Estimates, from a fitted model

For each compound: ML-estimated thermal conductivity [W/(m K)]; ML-estimated linear thermal expansion coefficient [10⁻⁶/K]
Ta2PtS6 14.9 12.0
TiMn2O6 8.4 6.9
ordered Ca0.5Sr1.5Si 1.31 16.0
LiAgS 1.16 21.4
ScBiTe3 1.03 14.0
NdPt3I15 0.59 29.6
PdP3 (palladium triphosphide) 9.7 8.2
CdBr 1.11 38.0
LaGePd (F-43m) 4.54 13.1
Be8Ag6O11 7.5 8.0
Li2MgGe 3.43 23.4
Rb0.1K0.9YS2 3.58 15.6
FeNiO2 10.8 9.8
SeBr6 0.69 38.6
HfNiBi 11.7 10.9
KBeBi 6.3 21.1
NbAg7Te6 0.342 17.0
CrOF 8.3 10.0
MnCu8SnS8 1.06 12.6
Ba2NdB2BrO6 1.71 14.0
MgCu2SrSe4 1.02 15.0
V0.2955Ta0.6895S2 4.82 11.0
AlB24S3 37.0 5.6
Cs4Pr3Ge4 0.78 21.7